Estimates, from a fitted model

For each compound: ML-estimated elastic stiffness c_44 [gigapascals]; ML-estimated total thermal conductivity [W/mK]; ML-estimated bulk modulus [GPa]
Cd3B2Br12 | 6.3, 0.64, 13.4
Cd0.8Mg0.2O | 58, 5.2, 148
Zr0.7Cd0.3O2 | 63, 3.3, 174
CuNa | 14, 90, 24.2
Ce0.8Zr0.2 | 25, 9, 28.5
Rb0.02In0.98I3 | 7.7, 0.57, 12.6
Zr5Ga3 | 71, 5.2, 108
Sr1.5Ca0.5TiO4 | 76, 2.3, 129
CaAs2 | 34, 2.0, 45.9
PbMg0.34Nb0.66O3 | 68, 1.4, 103
Tm0.2Ca0.8Cd | 29, 34, 40.6
Zr0.9Ce0.1O2 | 70, 4.7, 163
LaN6 | 17, 3.1, 47.8
Bi0.99Sb0.01 (R-3m) | 13, 10, 33.3
W0.89Co0.11 (Im-3m) | 140, 30, 322
NdEuP4O13 | 37, 3.3, 80
AsF3 (P321) | 6.5, 1.2, 8.3
Ho2CoAl4Ge2 | 49, 20, 95
Ta0.2W0.8 | 140, 120, 290
Zn3Bi6S2O18 | 39, 1.2, 70
Cr3V4I6O16 | 18, 2.3, 36.3
S3AsClO4 (P213) | 7.5, 2.0, 14.2
CaMg(GeO3)2 | 67, 5.4, 107
CaAl3 | 45, 50, 59
Cu0.88Au0.12 | 71, 230, 148
V0.84Cr0.16 | 42, 35, 165
Ba4H2Pt2O9 | 33, 1.9, 76
YRu2O2 | 67, 19, 189
HgTa (P4/mmm) | 79, 28, 138
CaLu2 | 22, 25, 33.4
CdGa6Cu3Se13 | 33, 2.3, 49.8
SrLu3V3Sb2O16 | 61, 2.0, 142